These calculated values have been blurred a little, so none is exact.

The approximate r2SCAN+rVV10 with HSE06 band edges result for the valence offset (film less substrate) of α-CdP2(100) grown on cubic Cu3VS4(100) is about 0.47 eV.
For reference, the approximate r2SCAN+rVV10 with HSE06 band edges valence offset (film less substrate) for orthorhombic Au2O3(110) grown on cubic Cu3TaSe4(100) is about -0.2 eV.
The approximate r2SCAN+rVV10 with HSE06 band edges functional places the valence offset (film less substrate) for palmierite-type Sr3V2O8(0001) grown on monoclinic Nb2O5(100) at 0.68 eV.
Note that the approximate r2SCAN+rVV10 with HSE06 band edges valence offset (film less substrate) for tetragonal SnO2(100) grown on cubic GaAs(110) is -3.01 eV.
Checked the approximate r2SCAN+rVV10 with HSE06 band edges valence offset (film less substrate) for rhombohedral Ba3Nb2O8(0001) grown on rhombohedral Al4C3(0001) and got -3.70 eV.
Approximate r2SCAN+rVV10 with HSE06 band edges valence offset (film less substrate) for cubic PbS(110) grown on pyrochlore La2Zr2O7(110): 1.79 eV.
At the approximate r2SCAN+rVV10 with HSE06 band edges level, the valence offset (film less substrate) for Pnma SrCaGe(001) on F-43m BAs(110) is about 0.1 eV.
Q: What is the approximate r2SCAN+rVV10 with HSE06 band edges valence offset (film less substrate) for cubic CaF2(111) grown on cubic CeO2(111)? A: -2.62 eV.
Modelling orthorhombic Ba3P4(010) grown on trigonal MgCl2(0001) with approximate r2SCAN+rVV10 with HSE06 band edges, one finds that the valence offset (film less substrate) is 5.57 eV.
For tetragonal ZnSiAs2(110) grown on orthorhombic Au2O3(010), the valence offset (film less substrate) at the approximate r2SCAN+rVV10 with HSE06 band edges level of theory is about 1.99 eV.
If approximate r2SCAN+rVV10 with HSE06 band edges is used for trigonal GaAsO4(0001) grown on hexagonal MoS2(0001), the resulting valence offset (film less substrate) is about -3.13 eV.
We report the approximate r2SCAN+rVV10 with HSE06 band edges valence offset (film less substrate) for I-43m Li3NbO4(100) on Fm-3m CaSe(100) as about -2.53 eV.
